Properties predicted by machine learning for real and hypothetical materials

With ML-r2SCAN+rVV10, we obtain for the In(101)/Bi2GeO5(110) interface (remark: this method failed a lab check) a work of separation W_sep of 0.72 J/m².

With ML-r2SCAN+rVV10, we obtain for Fm-3m Pt(100) on Fm-3m Rb2SnCl6(110) (remark: this method failed a lab check) a work of separation W_sep of 0.67 J/m².

Calculations on R-3c Al2O3(0001) on Pnma Mg2SiO4(010) with ML-r2SCAN+rVV10 (remark: this method failed a lab check) yield a work of separation W_sep of 2.27 J/m².

Calculations on R-3m KDyS2(10-11) on F-43m GaN(110) with ML-r2SCAN+rVV10 (remark: this method failed a lab check) yield a work of separation W_sep of 0.73 J/m².

With ML-r2SCAN+rVV10, we obtain for the TaB2(10-11)/Cu(111) interface (remark: this method failed a lab check) a work of separation W_sep of 3.06 J/m².

Calculations on the Al(100)/PbTe(110) interface, fit 2 with ML-r2SCAN+rVV10 (remark: this method failed a lab check) yield a work of separation W_sep of 0.72 J/m².

Calculations on the SiGe(110)/Te2SO7(010) interface with ML-r2SCAN+rVV10 (remark: this method failed a lab check) yield a work of separation W_sep of 0.46 J/m².

Calculations on the CaMnO3(001)/YPO4(110) interface with ML-r2SCAN+rVV10 (remark: this method failed a lab check) yield a work of separation W_sep of 1.70 J/m².

With ML-r2SCAN+rVV10, we obtain for the SrSe(100)/ZnSnAs2(110) interface, fit 4 (remark: this method failed a lab check) a work of separation W_sep of 0.39 J/m².

Calculations on Pnma BiF3(010) on Pnma MgB4(100) with ML-r2SCAN+rVV10 (remark: this method failed a lab check) yield a work of separation W_sep of 1.18 J/m².

With ML-r2SCAN+rVV10, we obtain for the TaN(10-11) [P-62m]/BaO2(110) interface, fit 4 (remark: this method failed a lab check) a work of separation W_sep of 2.99 J/m².

Calculations on the NbB(010)/La2Sn2O7(100) interface with ML-r2SCAN+rVV10 (remark: this method failed a lab check) yield a work of separation W_sep of 3.06 J/m².

With ML-r2SCAN+rVV10, we obtain for the Pt(111)/Bi(0001) interface (remark: this method failed a lab check) a work of separation W_sep of 1.92 J/m².

Calculations on I4/mmm Ca4Sb2O(001) on Pm-3m ZrRu(100) with ML-r2SCAN+rVV10 (remark: this method failed a lab check) yield a work of separation W_sep of 2.16 J/m².

Calculations on the BiTi8O7(010)/ilmenite-type CaSnO3(0001) interface with ML-r2SCAN+rVV10 (remark: this method failed a lab check) yield a work of separation W_sep of 0.99 J/m².

Calculations on the Na(110)/hexagonal GaN(10-10) interface with ML-r2SCAN+rVV10 (remark: this method failed a lab check) yield a work of separation W_sep of 1.18 J/m².

Calculations on the Cu3TaSe4(100)/K3OI(100) interface with ML-r2SCAN+rVV10 (remark: this method failed a lab check) yield a work of separation W_sep of 1.08 J/m².

Calculations on the InSe(0001) [P63/mmc]/Zr2Se(100) interface with ML-r2SCAN+rVV10 (remark: this method failed a lab check) yield a work of separation W_sep of 1.25 J/m².

Calculations on the Ti2GaN(0001)/XeIF7(001) interface with ML-r2SCAN+rVV10 (remark: this method failed a lab check) yield a work of separation W_sep of 6.39 J/m².

With ML-r2SCAN+rVV10, we obtain for Pa-3 PtAs2(100) on Fm-3m ErSb(100), fit 2 (remark: this method failed a lab check) a work of separation W_sep of 1.22 J/m².

With ML-r2SCAN+rVV10, we obtain for P63/mcm Nb5N6(10-10) on I4/mmm TiAl3(101) (remark: this method failed a lab check) a work of separation W_sep of 3.68 J/m².

With ML-r2SCAN+rVV10, we obtain for the Sr3GeO(010)/ZnGa2S4(100) interface (remark: this method failed a lab check) a work of separation W_sep of 1.54 J/m².

With ML-r2SCAN+rVV10, we obtain for the Li(110)/TiS2(0001) interface (remark: this method failed a lab check) a work of separation W_sep of 2.10 J/m².

With ML-r2SCAN+rVV10, we obtain for the NiSb(0001)/NbIr3(100) interface (remark: this method failed a lab check) a work of separation W_sep of 4.59 J/m².